# Values estimated by a neural network

According to ML-r²SCAN and r²SCAN+rVV10, K4AlSe3 [C2/m] has a refractive index (RI) of 1.89.